- Nb13N16 (310) surface in Pm-3n: ML-DFT (r2SCAN) work function 3.66 eV
- non-crystalline silicon-carbon-nitrogen-hydrogen (9 at.% Si, 74 at.% C, 4 at.% N and 13 at.% H, ρ = 2.733 g/cm³): ML-r²SCAN+rVV10 (remark: a learned potential made the glass) Young's modulus 369 GPa
- S8Co2In in C2/m: ML-DFT (r2SCAN) formation energy -0.32 eV per atom
- C10H14Cd2Cl4CuS4O8 in P-1: ML-r²SCAN+rVV10 bulk modulus 18.2 GPa
- GaFe2 in P6_3/mmc: ML-PBEsol+SOC resistivity at 300 K 19.6 μΩ cm
- ZrBe2Ge24WN36 in Pcca: ML-DFT (r2SCAN) electronic permittivity 5.94
- Pd3Co on amorphous Al2O3: ML-DFT (r2SCAN) (remark: a learned potential made the glass; this method failed a lab check) effective work function 4.96 eV
- gold(110) [Fm-3m]/CaSiSe3(01-12) [R-3] interface: ML-r²SCAN+rVV10 with HSE06 band edges (remark: this method failed a lab check) electron barrier 1.28 eV